Values estimated by a neural network for materials that may not exist

| Compound | Functional | Remark | low-frequency dielectric constant |
|---|---|---|---|
| amorphous Zn57Ag37Hf6 oxide | ML-r²SCAN | a learned potential made the glass | 15.1 |
| amorphous Al87Zn7Sn6 oxide | ML-r²SCAN | a learned potential made the glass | 9.3 |
| amorphous As37Al18W35S10 | ML-r²SCAN | a learned potential made the glass | 16.6 |
| amorphous BaLaOx (Ba:La = 52:48) | ML-r²SCAN | a learned potential made the glass | 20.3 |
| amorphous SiBaGeOx (Si:Ba:Ge = 62:31:7) | ML-r²SCAN | a learned potential made the glass | 8.1 |
| amorphous Ge25Se57Te18 | ML-r²SCAN | a learned potential made the glass | 10.4 |
| amorphous hafnium strontium silicon oxide (Sr/(Hf+Sr+Si) = 0.09, Si/(Hf+Sr+Si) = 0.05) | ML-r²SCAN | a learned potential made the glass | 17.4 |
| amorphous Bi45Zr36Al19 oxide | ML-r²SCAN | a learned potential made the glass | 22.3 |
| amorphous Si–C–O–H (21 at.% Si, 49 at.% C, 12 at.% O and 18 at.% H, 2.309 g/cm3) | ML-r²SCAN | a learned potential made the glass | 9.0 |
| amorphous Al-Hf-O-N (cation ratio Al:Hf = 51:49, N/(N+O) = 0.22) | ML-r²SCAN | a learned potential made the glass | 15.2 |
| amorphous Hf68Ta19Si13 oxide | ML-r²SCAN | a learned potential made the glass | 16.2 |
| amorphous SiZnZrOx (Si:Zn:Zr = 57:30:13) | ML-r²SCAN | a learned potential made the glass | 7.5 |
| amorphous Sb–Te–S (16 at.% Sb, 23 at.% Te and 61 at.% S) | ML-r²SCAN | a learned potential made the glass | 18.0 |
| amorphous lanthanum aluminum zinc oxide (Al/(La+Al+Zn) = 0.13, Zn/(La+Al+Zn) = 0.07) | ML-r²SCAN | a learned potential made the glass | 24.2 |
| amorphous Ge–As–Se (32 at.% Ge, 16 at.% As and 52 at.% Se) | ML-r²SCAN | a learned potential made the glass | 12.3 |
| amorphous Si–N–O (30 at.% Si, 67 at.% N and 3 at.% O, 2.878 g/cm3) | ML-r²SCAN | a learned potential made the glass | 7.9 |
| amorphous As–Sb–P–Te (17 at.% As, 9 at.% Sb, 16 at.% P and 58 at.% Te) | ML-r²SCAN | a learned potential made the glass | 31.2 |
| amorphous Fe57Sr30Zn13 oxide | ML-r²SCAN | a learned potential made the glass | 12.9 |
| amorphous tellurium silicon germanium oxide (Te0.61Si0.28Ge0.11O2) | ML-r²SCAN | a learned potential made the glass | 13.1 |
| amorphous Zn-In-Ga-O (cation ratio Zn:In:Ga = 74:21:5) | ML-r²SCAN | a learned potential made the glass | 13.2 |
| amorphous B-Si-La-Zr-O-N (cation ratio B:Si:La:Zr = 29:27:22:22, N/(N+O) = 0.09) | ML-r²SCAN | a learned potential made the glass | 12.7 |
| amorphous hafnium lutetium oxide (Lu/(Hf+Lu) = 0.08) | ML-r²SCAN | a learned potential made the glass | 18.8 |
| amorphous TaLaYOx (Ta:La:Y = 61:21:18) | ML-r²SCAN | a learned potential made the glass | 19.8 |
| amorphous Si-Y-Al-O-N (cation ratio Si:Y:Al = 63:29:8, N/(N+O) = 0.5) | ML-r²SCAN | a learned potential made the glass | 11.2 |